# Properties predicted by machine learning for possibly hypothetical materials

[ML-r2SCAN+rVV10 with HSE06 band edges] ReSbO5 (space group P212121), Re vacancy, in the growth that favours it most (remark: further charges may be stable): defect formation energy at mid-gap = 5.29 eV
[ML-r2SCAN+rVV10] MgSbSe2 (space group Cm): estimated E_gap = 0.00 eV
[ML-r2SCAN with HSE06 band edges] BaGe7P10 (space group P1), interstitial Ge (remark: further charges may be stable): (+/0) CTL above the VBM = 1.11 eV
[ML-DFT-r2SCAN] Mn₆YLa (space group P4/mmm, no. 123), (111)-oriented surface: vacuum work function = 3.19 eV